We used a machine-learned model to estimate what the named method would give for every value below; these are not calculations or measurements. Some random noise has been added.

Result for substitutional In at the interface of Ni2Si on SiGe (001) (remark: an idealized interface), surrogate DFT-r2SCAN level, segregation energy (final minus initial energy as the dopant leaves the semiconductor interior for the best interface site): about -0.8 eV.
For the energy of segregation (dopant at the optimal interface site minus dopant in the semiconductor) for interstitial Ag at the buried interface of amorphous Ta0.8B0.2O2.3-covered Si3Ge (001) (remark: an idealized interface; a learned potential made the glass), the surrogate DFT-r2SCAN value is -1.1 eV.
Within surrogate r2SCAN+rVV10, the relaxed film-substrate work of separation for a layer of Ru (0001) on a substrate of HfO2 (001) (baddeleyite structure) with 2.5 atoms of B per square nanometre sandwiched between them (remark: this method failed a lab check: a work of adhesion's change between two substrates) comes to 1.74 J/m^2.
Using surrogate DFT-r2SCAN, we find that the relaxed work of separation (cost per unit area of detaching the film, with the impurity on the more favourable face) for OsB2 (110) (ruthenium diboride type) coated with Bi (0001), with an amount of Si equivalent to 0.57 ML at the boundary (remark: not checked against measurements) is 0.6 J/m^2.
